These calculated values have been blurred a little, so none is exact.

For Pb in place of Ge or Si at the interface of Si on Si0.75Ge0.25(001) (1.66×10¹⁴ per cm²) (remark: the alloy is an ordered stand-in), the site energy when replacing silicon in the interior of Si$_{0.75}$Ge$_{0.25}$, with the main interface site taken as zero at the approximate HSE level of theory is 0.0 eV.
For the ΔE$_c$ (Ge relative to GaAs) of a GaAs/Ge heterostructure, strained to GaAs (110) (remark: this method failed a lab check: barrier for electrons), approximate HSE06 + SOC yields about 0.52 eV.
For Pb in place of Ge or Si at the interface of Ge on Si(110) (0.8×10¹⁴ per cm²), the approximate r²SCAN change in band offsets (germanium relative to silicon) is -0.01 eV.
The approximate HSE E$_{mig}$ along [0 0 1] for N migration by the vacancy mechanism in HfO2 (Pca21, polar orthorhombic, on O's site, paired with a vacancy of O, charge -1) (remark: The program warned of excitonic_instability at the lowest form or on the highest hop, so an electronic state may not be the lowest; At the highest saddle the closed shell isn't the lowest electronic state; If the spin changes on the way, to 2 unpaired electrons, the barrier in HSE06 could be as low as 3.03 eV) is about 3.04 eV.
Checked the approximate r2SCAN with HSE06 band edges p-type barrier height for ErSi/6H-SiC (000$\bar{1}$) (remark: this method failed its lab check; 4f levels left out) and got about 1.4 eV.
System: AlB2-type YSi$_2$ (10$\bar{1}$0) on InGaN$_2$ (100) [wurtzite (11-20)] (remark: this method failed a lab check: a barrier's change between two metals on one substrate); functional: approximate r2SCAN+rVV10 with HSE06 band edges; p-type barrier height: 2.10 eV.
Modelling Ni migration by the vacancy mechanism in Ta (Im-3m, bcc, on Ta's site, paired with a vacancy of Ta) with approximate r²SCAN, one finds that the activation energy for diffusion is 3.83 eV.
For Ni with Sr in solid solution (700 K), the intergranular segregation free energy at the approximate r²SCAN level of theory is -2.38 eV.
Density functional theory with approximate r2SCAN+rVV10 puts the work of separation per unit area for monoclinic HfZrO$_4$ (10$\bar{2}$) [ferroelectric hafnia (210)]/ScAl$_3$N$_4$ (010) [wurtzite (11-20)] at 2.25 J m-2.
For a H–As defect pair (H$_{i}$–As$_{Si}$) in 4H-silicon carbide, approximate HSE gives the pairing energy (neutral defects, > 0 is attractive) as 2.25 eV.
We report the approximate r²SCAN max. E$_{TS}$ over solute jumps for vacancy-mediated C diffusion on the N sublattice in silicon nitride (Si$_3$N$_4$) (P6$_3$/m, β-phase, charge state 0) (remark: In r2SCAN a form with the empty site further from the guest, or the host further rearranged, lies up to 0.4 eV below the lowest compact form; The program warned of excitonic_instability at the lowest form or on the highest hop, so an electronic state may not be the lowest; At the highest saddle the closed shell isn't the lowest electronic state) as 5.72 eV.
Approximate HSE energy for Si-site substitution in the third atomic layer of Si with respect to the main interfacial site for substitutional Sb on Ge or Si sites at the Ge/Si(111) interface (1.95 × 10¹⁴ atoms per square centimeter): 0.00 eV.
